La2NiRh4Sn3 in P-4m2 | ML-DFT (r2SCAN) | resistivity–mean free path product along the best axis 18.6 ×10⁻¹⁶ Ω m²
AgMnOS in P4/nmm, #129 | ML-DFT (r2SCAN) | resistivity–mean free path product along the best axis 19.8 ×10⁻¹⁶ Ω m²
Sc₄Co₂Ni₂Pd₅ in R-3m, #166 | ML-DFT (r2SCAN) | resistivity–mean free path product along the best axis 17.5 ×10⁻¹⁶ Ω m²
Sc3MgNi4 in R-3m | ML-DFT (r2SCAN) | resistivity–mean free path product along the best axis 8.7 ×10⁻¹⁶ Ω m²
LuV₂Zn₄ in Cmce, #64 | ML-DFT (r2SCAN) | resistivity–mean free path product along the best axis 21.5 ×10⁻¹⁶ Ω m²
Ca2Ni3RhGe4 in P-4m2 | ML-DFT (r2SCAN) | resistivity–mean free path product along the best axis 11.2 ×10⁻¹⁶ Ω m²
Ca3Zn8 in P-62m | ML-DFT (r2SCAN) | resistivity–mean free path product along the best axis 9.2 ×10⁻¹⁶ Ω m²
Y4V6Pt16Rh3Au3 in Pmm2 | ML-DFT (r2SCAN) | resistivity–mean free path product along the best axis 13.9 ×10⁻¹⁶ Ω m²
TiAuAg₂ in P4/mmm, #123 | ML-DFT (r2SCAN) | resistivity–mean free path product along the best axis 10.6 ×10⁻¹⁶ Ω m²
N3Cu2Ga4 in C2/m | ML-DFT (r2SCAN) | resistivity–mean free path product along the best axis 17.7 ×10⁻¹⁶ Ω m²
Ba₂Pd₆AlP in R-3m, #166 | ML-DFT (r2SCAN) | resistivity–mean free path product along the best axis 285 ×10⁻¹⁶ Ω m²
Y₂Rh₄Ga₅ in P-4m2, #115 | ML-DFT (r2SCAN) | resistivity–mean free path product along the best axis 14.1 ×10⁻¹⁶ Ω m²
Zr₃Ti₅FeC₅S₂ in Cmc2₁, #36 | ML-DFT (r2SCAN) | resistivity–mean free path product along the best axis 20.5 ×10⁻¹⁶ Ω m²
MgMnSn4 in I4/mcm | ML-DFT (r2SCAN) | resistivity–mean free path product along the best axis 16.5 ×10⁻¹⁶ Ω m²
Y₂Fe₂Sn in Cmmm, #65 | ML-DFT (r2SCAN) | resistivity–mean free path product along the best axis 12.3 ×10⁻¹⁶ Ω m²
CaIrCuGa in R3m, #160 | ML-DFT (r2SCAN) | resistivity–mean free path product along the best axis 10.7 ×10⁻¹⁶ Ω m²
Ca₂CuGaRh in P2₁/m, #11 | ML-DFT (r2SCAN) | resistivity–mean free path product along the best axis 13.4 ×10⁻¹⁶ Ω m²
SiCu₂Al₈ in C2/m, #12 | ML-DFT (r2SCAN) | resistivity–mean free path product along the best axis 8.1 ×10⁻¹⁶ Ω m²
YTi₃Sb₂ in I4mm, #107 | ML-DFT (r2SCAN) | resistivity–mean free path product along the best axis 23.3 ×10⁻¹⁶ Ω m²
HfAl₄Cu₂Pd₄C₂ in Cmce, #64 | ML-DFT (r2SCAN) | resistivity–mean free path product along the best axis 15.1 ×10⁻¹⁶ Ω m²
ordered HfTiZn₀.₅Cd₀.₅BAs in Pmm2, #25 | ML-DFT (r2SCAN) | resistivity–mean free path product along the best axis 23.4 ×10⁻¹⁶ Ω m²
Hf₃Sc₉Pd₅Pt₁₅ in P-4m2, #115 | ML-DFT (r2SCAN) | resistivity–mean free path product along the best axis 13.3 ×10⁻¹⁶ Ω m²
Y₂Ti₂Ga₁₅Rh₄ in Cc, #9 | ML-DFT (r2SCAN) | resistivity–mean free path product along the best axis 22.1 ×10⁻¹⁶ Ω m²
Sr₂Au₃Pt₆ in P-62m, #189 | ML-DFT (r2SCAN) | resistivity–mean free path product along the best axis 17.1 ×10⁻¹⁶ Ω m²